We used a machine-learned model to estimate what the named method would give for every value below; these are not calculations or measurements. Some random noise has been added.

Property: binding energy (drop in energy from two distant neutral defects to one neutral pair); system: the first-neighbour pair formed by substitutional Cl on the P site and Zn substituting for Ga in GaP (F-43m); ML-HSE06 value: 2.4 eV.
For the As-on-S substitution and Te on the S sublattice on neighbouring sites in MoS2 (P63/mmc), the ML-HSE06 association energy (energy released on pairing, with all species neutral) is 0.56 eV.
This section concerns the Cu_i defect paired with an empty O lattice site at nearest-neighbour distance in Cu2O, whose binding energy (cost of moving the two defects far apart, all species neutral) in ML-HSE06 is 1.4 eV.
For a cluster of three Zn substituted next to a vacancy in Si after capturing O at an interstitial site, we find the ML-HSE06 neutral-interstitial binding energy to be about 2.2 eV.
For a system consisting of the nearest-neighbour pair of a single vanadium interstitial and an empty Zn lattice site in zinc-blende ZnS, the ML-HSE06 pair dissociation energy (energy needed to split the neutral pair into isolated neutral defects) is about 6.5 eV.
With the ML-HSE06 functional, the pair binding energy (energy of the isolated neutral defects minus that of the neutral pair) for the nearest-neighbour configuration of the Ga monovacancy and an interstitial Na atom in GaP (F-43m) works out to 4.0 eV.
In the case of the O_S substitutional defect paired with C occupying one W site at nearest-neighbour distance in WS2 (P63/mmc), the binding energy (cost of moving the two defects far apart, all species neutral) from ML-HSE06 is about 0.06 eV.
With exchange and correlation described by ML-r2SCAN, the relaxed film-substrate work of separation for an overlayer of RuAl(110) on MoB2(10-14) (rhombohedral MoB2 structure) with 7.5 atoms of F per square nanometre at the buried interface (remark: not checked against measurements) is 1.1 J/m2.
The ML-r2SCAN+rVV10 number for the relaxed work of separation (impurity left on the energetically preferred surface) of Mo2N(001) (anti-anatase structure) covered first with Mg impurities at 8.3e14 cm⁻² and then with CuPd(110) (remark: this method has passed no lab check, and failed one on pairs that react) is 2.91 J/m2.
Entry for the N interstitial at the interface of Si(001) with an overlayer of amorphous Ga0.7La0.3O1.5 (remark: an idealized interface; a learned potential made the glass): ML-r2SCAN best-site segregation energy = about -0.7 eV.
[ML-HSE06] The binding energy (separated minus paired, all defects neutral) for a defect pair in α-Al2O3 with As on the O sublattice next to Nb occupying one Al site is 5.39 eV.
Within ML-r2SCAN, the interfacial dopant segregation energy for the TiSb (relaxed from COD 1531830)/Si(001) heterointerface hosting one Te atom in place of a host Si atom (remark: an idealized interface) comes to -2.2 eV.
Q: What is the ML-HSE06 capture energy (drop in energy on adding one neutral interstitial to the neutral cluster) for interstitial N held at a monovacancy with four Bi substituted in its first shell in Ge? A: about 1.2 eV.
The ML-r2SCAN functional places the dopant segregation energy (best interface site relative to the semiconductor interior, negative if the interface is preferred) for Li at an interstitial site at the interface between TaC and Si(110) (remark: an idealized interface) at -1.0 eV.
